A fitted model's guesses for materials that may not exist:

Crystal & Symmetry & Theory & Lowest plasma frequency ω$_{p}$ [eV] \\
\hline
Ca4TiIn2 & R-3m & ML-r²SCAN & 0.97 \\